Estimates from a network trained on simulations for materials that may not exist (not calculations).

[ML-r2SCAN+rVV10] film of Fm-3m PbSe(110) on R-3m Pt3Te4(0001) (remark: this method failed a lab check): work of separation = 0.44 J/m²
[an ML model of a learned potential] a-SiO2-Y2O3-La2O3 (16.7 mol% Y2O3 and 11.5 mol% La2O3, balance SiO2): density = 3.88 g/cm³
[ML-r2SCAN] Cu2NiIr5Rh3 (space group P4/mmm), (103) surface: surface energy = 2.31 J/m2
[ML-r2SCAN+rVV10 with HSE06 band edges] Fm-3m LiI(100) on C2/c BiO2(100): valence offset (film less substrate) = 1.11 eV
[ML-r2SCAN+rVV10 with HSE06 band edges] I4/mmm Y2BiO2(101)/Ia-3 Dy2O3(110) contact (remark: this method failed a lab check; 4f levels left out): electron barrier = 1.79 eV
[ML-r2SCAN+rVV10 and PBEsol+U] BaY2Se4 (space group P42/mnm, tetragonal): static permittivity = 15.7
[ML-r2SCAN] Pd2ZnF4 (space group I41/amd, tetragonal), evaluated at temperature T = 300 K: isotopically pure lattice thermal conductivity = 4.0 W/(m K)
[ML-PBE0] lanthanum oxide (space group P-3m1, trigonal), C dopant on an O site (CO) (remark: further charges may be stable): transition level above valence band (0/-1) = 3.26 eV
[ML-HSE06] Ni6F4N6 (space group P21/c, monoclinic): estimated band gap = 0.20 eV
[ML-r2SCAN+rVV10 with HSE06 band edges] C2/m AlWO4(20-1) on Immm RbO(001): valence offset (film less substrate) = -1.35 eV
[ML-r2SCAN+rVV10] Mg3LaSb2N (space group P21/m, monoclinic): hole mass = 0.35 m_e
[ML-HSE06] YGeH (space group Cmcm, orthorhombic): estimated band gap = 0.00 eV
[ML-r2SCAN, quasi-harmonic to first order] Na2PSeS2 (space group C2/m, monoclinic): mean linear thermal expansion at 300 K by r2SCAN = 27.7 10⁻⁶/K
[ML-r2SCAN] L21 Cu2MnIn: plasma frequency = 7.46 eV
[ML-r2SCAN] ScTiRh4Al2 (space group P4/mmm): plasma frequency = 3.52 eV
[ML-r2SCAN+rVV10] Sr2BiGeS5 (space group Cmc21, orthorhombic): bulk modulus = 46.7 GPa